{"formula": "P in Ni at 850 K", "xc": "ML-r2SCAN", "grain boundary segregation free energy [eV]": -1.01}
{"formula": "amorphous Ag93Al7 oxide", "xc": "ML-r2SCAN+rVV10", "remark": "a learned potential made the glass", "mass density ρ_m [g/cm³]": 7.48}
{"formula": "amorphous Al0.55Li0.36Si0.09O1.19", "xc": "ML-r2SCAN with HSE06's shift", "remark": "a learned potential made the glass; this method failed a lab check", "predicted optical band gap E_g from the Tauc plot [eV]": 5.69}
{"formula": "H2Ra2Se", "sg": "#164", "xc": "ML-r2SCAN+rVV10", "effective mass of holes [m₀]": 0.95}
{"formula": "amorphous Hf43Ta34Fe23 oxide", "xc": "ML-r2SCAN+rVV10", "remark": "a learned potential made the glass", "formation energy [eV/atom]": -3.18}
{"formula": "CaIn2O4 (calcium indium oxide)", "sg": "#11", "case": "oxygen vacancy diffusion, ion charge: -2, path: the easiest", "xc": "ML-HSE06 on a learned potential's paths", "E_m [eV]": 0.76}
{"formula": "AsGa3La8Se4", "sg": "#166", "xc": "ML-r2SCAN+rVV10", "ħω_p [eV]": 1.81}
{"formula": "Ti-Co-Mo compound TiCoMo", "sg": "#42", "case": "(100)-oriented surface", "xc": "ML-r2SCAN+rVV10", "surface energy [J m⁻²]": 2.90}
{"formula": "Ir", "sg": "#225", "case": "isolated Ag solute atom", "xc": "ML-r2SCAN", "solution energy E_sol (elemental solute reference) [eV]": 1.61}
{"formula": "O4S2Sb2Si3", "sg": "#4", "xc": "ML-r2SCAN+rVV10", "CBM effective mass [m₀]": 0.76}
{"formula": "amorphous Zn0.67Al0.17Lu0.16O1.16", "xc": "ML-r2SCAN+rVV10", "remark": "a learned potential made the glass", "elastic modulus [GPa]": 97}
{"formula": "CCuNS", "sg": "#186", "case": "tellurium substituting for nitrogen (Te_N)", "xc": "ML-r2SCAN with HSE06 band edges", "remark": "further charges may be stable", "charge-state transition level (+1/0) referenced to the VBM [eV]": 0.83}
{"formula": "amorphous tellurium zirconium oxynitride (Te0.64Zr0.36O0.8N0.8)", "xc": "ML-r2SCAN", "remark": "a learned potential made the glass", "static k value": 23.0}
{"formula": "Ir3Bi2Sb (iridium bismuth antimonide)", "sg": "#63", "xc": "ML-r2SCAN", "rigidity modulus [GPa]": 54}
{"formula": "1L-h-BN on a RhTe2 electrode", "xc": "ML-r2SCAN+rVV10 with HSE06 band edges", "remark": "this method failed a lab check", "n-type barrier height [eV]": 3.83}
{"formula": "amorphous Se0.77Ge0.13P0.1", "xc": "ML-r2SCAN", "remark": "a learned potential made the glass", "static k value": 8.7}
{"formula": "Ni3Sn4 on InAlP2(001)", "xc": "ML-r2SCAN", "interfacial energy σ [J m⁻²]": 0.82}
{"formula": "LiCoO2 (10-14) on top of BaZnF4 (010)", "xc": "ML-r2SCAN+rVV10 with HSE06 band edges", "valence band lineup (film measured from the substrate) [eV]": 3.54}
{"formula": "CdCl2·2H2O", "sg": "#12", "xc": "ML-r2SCAN", "rigidity modulus [GPa]": 9.0}
{"formula": "B3Ba2KO7", "sg": "#15", "xc": "ML-r2SCAN", "electronic part of the relative permittivity (ε_el)": 2.74}
{"formula": "Al12As7Ga4In7Sb16", "sg": "#1", "xc": "ML-GW (G0W0@HSE06)", "predicted energy band gap [eV]": 1.45}
{"formula": "Au2Ga3", "sg": "P-3m1", "case": "(0001) surface", "xc": "ML-r2SCAN", "work function [eV]": 4.39}
{"formula": "TiAl (101) bonded to SnO (001)", "xc": "ML-r2SCAN+rVV10 with HSE06 band edges", "n-type barrier height [eV]": -0.25}
{"formula": "As4Ga4GeSi", "sg": "#31", "xc": "ML-r2SCAN", "isotopically pure average lattice thermal conductivity at 300 K (r2SCAN, BTE) [W/m-K]": 36}